These calculated values have been blurred a little, so none is exact

4H-SiC, Ga–O defect pair (Ga$_\text{Si}$–O$_\text{C}$) | approximate HSE | (-/0) thermodynamic transition level above the valence band edge 3.36 eV
hexagonal La$_2$O$_3$, N–N defect pair (N$_\text{O}$–N$_\text{O}$) | approximate HSE (remark: a level of N_O–N_O may be missing) | (2-/2+) thermodynamic transition level above the valence band edge 3.15 eV
low quartz (SiO$_2$), C–Mg defect pair (C$_\text{O}$–Mg$_\text{Si}$) | approximate HSE (remark: C_O–Mg_Si(+1) may not be converged) | (0/+) thermodynamic transition level above the valence band edge 4.28 eV
cuprite (Cu$_2$O), N–N defect pair (N$_\text{O}$–N$_\text{O}$) | approximate HSE | (-/0) thermodynamic transition level above the valence band edge 0.23 eV
ZB InP, Zn–Zn defect pair (Zn$_\text{In}$–Zn$_\text{In}$) | approximate HSE (remark: the host may rearrange around Zn_In–Zn_In(0)) | (2-/0) thermodynamic transition level above the valence band edge -0.08 eV
InGaZnO$_4$ in P2/m, Li–vacancy defect pair (Li$_\text{Zn}$–V$_\text{In}$), modeled as an ordered alloy | approximate HSE (remark: Li_Zn–v_In(0) can rearrange into a lower defect; the host may rearrange around Li_Zn–v_In(0); the host may rearrange around Li_Zn–v_In(-1); Li_Zn–v_In can rearrange into a lower defect) | (-/0) thermodynamic transition level above the valence band edge 1.33 eV
wurtzite AlN in P6$_3$mc, Zn–vacancy defect pair (Zn$_\text{Al}$–V$_\text{Al}$) | approximate HSE (remark: Zn_Al–v_Al can rearrange into a lower defect) | (2-/-) thermodynamic transition level above the valence band edge 1.62 eV
c-Si, Zn–Si defect pair (Zn$_\text{Si}$–Si$_\text{i}$) | approximate HSE (remark: Zn_Si–Si_i(+1) has rearranged away from the named sites; Zn_Si–Si_i(0) has rearranged away from the named sites) | (0/+) thermodynamic transition level above the valence band edge 1.2 eV
polar orthorhombic HfO$_2$ in Pca2$_1$, Al–vacancy defect pair (Al$_\text{Hf}$–V$_\text{O}$) | approximate HSE | (-/0) thermodynamic transition level above the valence band edge 4.63 eV
alpha-Al$_2$O$_3$ in R-3c, Ge–Ti defect pair (Ge$_\text{Al}$–Ti$_\text{Al}$) | approximate HSE | (+/2+) thermodynamic transition level above the valence band edge 4.13 eV
zinc-blende SiGe, Sb–F defect pair (Sb$_\text{Si}$–F$_\text{i}$), modeled as an ordered alloy | approximate HSE (remark: Sb_Si–F_i(+2) can rearrange into a lower defect; at or just beyond a band edge in HSE06) | (0/2+) thermodynamic transition level above the valence band edge -0.12 eV
beta-Ga$_2$O$_3$, Fe–N defect pair (Fe$_\text{Ga}$–N$_\text{O}$) | approximate HSE (remark: Fe_Ga–N_O(+2) has rearranged away from the named sites; the host may rearrange around Fe_Ga–N_O(+2)) | (+/2+) thermodynamic transition level above the valence band edge 0.82 eV
monoclinic ZrO2 in P21/c, Al on Zr's site next to Ca on Zr's site | approximate HSE (remark: the host may rearrange around Al_Zr–Ca_Zr(-1)) | (3-/-) thermodynamic transition level above the valence band edge 2.09 eV
rutile GeO2 in P42/mnm, N on O's site next to interstitial H | approximate HSE (remark: N_O–H_i(+4) may not be converged) | (+/4+) thermodynamic transition level above the valence band edge 0.39 eV
wurtzite GaN in P6$_3$mc, Sc–Zn defect pair (Sc$_\text{Ga}$–Zn$_\text{Ga}$) | approximate HSE | (-/0) thermodynamic transition level above the valence band edge -0.02 eV
rhombohedral LaAlO3 in R-3c, Si on Al's site next to a vacancy of O | approximate HSE | (+/2+) thermodynamic transition level above the valence band edge 3.64 eV
rutile TiO2 in P42/mnm, F on O's site next to a vacancy of O | approximate HSE (remark: sensitive to the host's soft mode) | (0/+) thermodynamic transition level above the valence band edge 2.92 eV
cassiterite (SnO$_2$), Sb–Zn defect pair (Sb$_\text{Sn}$–Zn$_\text{Sn}$) | approximate HSE | (0/+) thermodynamic transition level above the valence band edge 0.9 eV
hafnon (HfSiO$_4$), Al–P defect pair (Al$_\text{Si}$–P$_\text{Si}$) | approximate HSE (remark: Al_Si–P_Si(-2) has rearranged away from the named sites; Al_Si–P_Si(-4) has rearranged away from the named sites; some electrons of Al_Si–P_Si(-4) may be the host's own) | (4-/2-) thermodynamic transition level above the valence band edge 6.93 eV
tungstenite (WS$_2$) in P6$_3$/mmc, Cl–vacancy defect pair (Cl$_\text{S}$–V$_\text{W}$) | approximate HSE (remark: Cl_S–v_W(-3) may not be converged; at or just beyond a band edge in HSE06) | (3-/2-) thermodynamic transition level above the valence band edge 2.32 eV
zircon (ZrSiO$_4$), Y incorporated on the Zr sublattice (Y$_\text{Zr}$) | approximate HSE | (0/+) thermodynamic transition level above the valence band edge 0.66 eV